| Formula | Symmetry | Case | Functional | Remark | Ionisation energy [eV] |
|---|---|---|---|---|---|
| K4Ge5O12 | P-1, #2 | (112) facet | ML-r²SCAN | - | 5.32 |
| TlPS2 | R-3m, #166 | (0001) facet | ML-r2SCAN+rVV10 | - | 4.67 |
| SiOSe | C2, #5 | (001) facet | ML-r2SCAN+rVV10 | - | 6.24 |
| chromium oxybromide | Pmmn, #59 | (001) facet | ML-r2SCAN+U+rVV10 | - | 6.42 |
| LaInAg2O4 | C2/m, #12 | (111) facet | ML-r²SCAN | - | 4.95 |
| stannic oxide | C222, #21 | (001) facet | ML-r2SCAN+rVV10 | - | 7.91 |
| TiKRb2OF5 | I4mm, #107 | (100) facet | ML-r²SCAN | - | 5.83 |
| RuTeSe | Pca21, #29 | (101) facet | ML-r2SCAN+rVV10 | - | 4.90 |
| AlLa2N3 | C2/c, #15 | (010) facet | ML-r²SCAN | - | 2.30 |
| Li3Y3SnS8 | R-3m | (10-14) surface | ML-r2SCAN+rVV10 | - | 5.69 |
| C15H16N2O5 | P21, #4 | (012) facet | ML-r²SCAN | - | 5.60 |
| CaHfN2 | R-3m | (10-14) surface | ML-r²SCAN | - | 3.41 |
| calcium acetylide | P-1, #2 | (12-1) facet | ML-r²SCAN | - | 3.87 |
| ZnMn5O6 | C2/m, #12 | (131) facet | ML-r²SCAN | - | 3.85 |
| aluminium selenide | P-1, #2 | (010) facet | ML-r2SCAN+rVV10 | - | 6.01 |
| Mg3Li4Ge2N6 | C2/m, #12 | (20-1) facet | ML-r²SCAN | - | 3.79 |
| RbGe3TaO9 | P-6c2 | (10-11) surface | ML-r²SCAN | - | 6.03 |
| HgAg2SiTeSe3 | Cm, #8 | (100) facet | ML-r2SCAN+rVV10 | - | 5.08 |
| Al2NdYO6 | Pmc21, #26 | (100) facet | ML-r²SCAN | 4f levels left out | 6.05 |
| Mg2GeSe4 | Pnma, #62 | (100) facet | ML-r²SCAN | - | 6.42 |
| Mn3TiGe2O12 | Pmc21, #26 | (010) facet | ML-r2SCAN+rVV10 | - | 7.87 |
| RbBeNbS4 | I-4 | (100) surface | ML-r²SCAN | - | 6.44 |
| AgZnAlSe3 | I-42d | (100) surface | ML-r2SCAN+rVV10 | - | 5.98 |
| Ge2Se5 | P21/c, #14 | (100) facet | ML-r2SCAN+D4 | - | 5.90 |